Machine-learning estimates, not calculations

Compound  Method  Remark  Work of separation [J/m²]
Fm-3m Pd(100) on P63/mmc Zr(10-11)  ML-predicted r2SCAN+rVV10  -  5.28
cubic La2Sn2O7 (100)/cubic KBr (100) stack  ML-predicted r2SCAN+rVV10  -  0.34
trigonal Rb2PtC2 (10-10)/tetragonal WO3 (001) stack  ML-predicted r2SCAN+rVV10  -  0.83
interface between AgMg (110) and CaF2 (110) (fluorite structure)  ML-predicted r2SCAN+rVV10  this method failed a lab check: a work of adhesion's change between two substrates  0.65
interface between Sr (001) and Pd2Si (10−11) (Fe2P structure)  ML-predicted r2SCAN+rVV10  this method has passed no lab check, and failed one on pairs that react  2.04
cubic LiTl (100)/monoclinic NbAs2 (20-1) stack  ML-predicted r2SCAN+rVV10  -  1.85
interface between Cu3Au (111) and YAlO3 (100) (orthorhombic perovskite structure)  ML-predicted r2SCAN+rVV10  this method failed a lab check: a work of adhesion's change between two substrates  1.02
Fm-3m LaS(100) on Fd-3m LiGa(110)  ML-predicted r2SCAN+rVV10  -  1.11
orthorhombic YGe (001)/tetragonal YSi2 (001) stack  ML-predicted r2SCAN+rVV10  -  1.68
cubic Cs (100)/rhombohedral Ba2BiSbO6 (01-12) stack  ML-predicted r2SCAN+rVV10  this method failed a lab check: work of separation  0.87
cubic SrMg (111)/orthorhombic OsP2 (001) stack  ML-predicted r2SCAN+rVV10  this method failed a lab check: work of separation  2.82
hexagonal Ru (0001)/hexagonal MgB2 (10-10) stack  ML-predicted r2SCAN+rVV10  -  4.87
tetragonal Mn2Au (103)/hexagonal Zr (0001) stack  ML-predicted r2SCAN+rVV10  -  3.35
P-3m1 Ni2In3(10-10) on Pnma Sr2Sn(001)  ML-predicted r2SCAN+rVV10  this method failed a lab check: work of separation  1.67
cubic CoGa (110)/tetragonal TiAlN2 (001) [rock salt (100)] stack  ML-predicted r2SCAN+rVV10  -  2.61
orthorhombic PbBi2S4 (001)/rhombohedral Ba2NF (10-14) stack  ML-predicted r2SCAN+rVV10  -  1.03
cubic ZrN (100)/cubic PbSe (100) stack  ML-predicted r2SCAN+rVV10  this method failed a lab check: work of separation  1.01
P4/mbm Mo3B2(110) on F-43m GaSb(110)  ML-predicted r2SCAN+rVV10  this method failed a lab check: work of separation  2.69
cubic PtIn2 (111)/cubic Na (110) stack  ML-predicted r2SCAN+rVV10  -  1.18
P63/mmc Tc(0001) on P63/mmc Zr(10-10)  ML-predicted r2SCAN+rVV10  -  4.43
trigonal Ta2C (0001)/orthorhombic PtF4 (100) stack  ML-predicted r2SCAN+rVV10  this method failed a lab check: work of separation  6.69
orthorhombic Cs2S3 (010)/SiO2 (110) (I-42d) stack  ML-predicted r2SCAN+rVV10  -  0.64
tetragonal HfH2 (101)/cubic LaRu2 (100) stack  ML-predicted r2SCAN+rVV10  -  2.77
trigonal MgCl2 (0001)/cubic K2Pt (111) stack  ML-predicted r2SCAN+rVV10  -  0.18
Cmcm ZrSi2(010) on Pbca ZnAs(100)  ML-predicted r2SCAN+rVV10  this method failed a lab check: work of separation  1.95
hexagonal Ta2GaC (0001)/cubic Ca3SnO (110) stack  ML-predicted r2SCAN+rVV10  this method failed a lab check: work of separation  1.5
hexagonal LaGa2 (0001)/cubic MgPd (111) stack  ML-predicted r2SCAN+rVV10  -  2.94
cubic ErMg (110)/orthorhombic Pd3Te2 (010) stack  ML-predicted r2SCAN+rVV10  -  2.99
monoclinic Cu2GeS3 (010)/cubic GaSb (110) stack  ML-predicted r2SCAN+rVV10  -  0.71
P63/m Nb3Se4(11-20) on P63/mmc Lu(0001)  ML-predicted r2SCAN+rVV10  -  2.4
Pm-3m FeCo(110) on P4132 Nb3Al2C(110)  ML-predicted r2SCAN+rVV10  -  3.79
cubic HfRu (100)/HfO2 (010) (Pbca) stack  ML-predicted r2SCAN+rVV10  this method failed a lab check: work of separation  3.24